ML-r²SCAN gives amorphous SiO2/HfO2 with a mixed-oxide dipole layer (75% In, 25% Sr) (remark: a learned potential made the glass; this method failed a lab check; the HfO2 is largely crystalline) a shift in threshold voltage of -0.51 V. ML-HSE predicts that the (11-20) surface of Sr6Ta2O11 (P-6) (from the bulk band edges) has an ionization potential (IP) of 4.7 eV. ML-r²SCAN predicts that Yb3Ge5 in contact with diamond(111) has an interface energy per unit area of 3.5 J m-2. ML-r2SCAN+rVV10 predicts that Al2O3–HfO2–Sc2O3–B2O3 glass (26.5 mol% Al2O3, 48.5 mol% HfO2, 13.6 mol% Sc2O3, 11.4 mol% B2O3) (remark: a learned potential made the glass) has a modulus of elasticity in tension of 134 GPa. ML-r²SCAN predicts that a film of MoBi on a-SiO2 (remark: a learned potential made the glass; this method failed a lab check) has an EWF of 4.0 eV. ML-r2SCAN with hybrid band edges predicts that amorphous Nd0.9Sm0.1O1.5 on Ge (remark: a learned potential made the glass; this method failed a lab check; 4f levels left out) has a conduction-band offset ΔEc (insulator relative to the semiconductor) of 2.4 eV. ML-r²SCAN predicts that RhAs in contact with AlGaAs2(001) has an interface energy per unit area of 0.8 J m-2. ML-r²SCAN gives TaRu on CdTe(001) an interface energy per unit area of 0.7 J m-2.